Surrogate-model predictions

Formula	Method	Remark	Interface separation energy [J m-2]
R-3m B(10-11) on Pnma ScAlO3(110)	surrogate r²SCAN+rVV10	-	2.95
cubic molybdenum(110)/monoclinic tantalum oxynitride (100) interface	surrogate r²SCAN+rVV10	this method failed a lab check: work of separation	2.51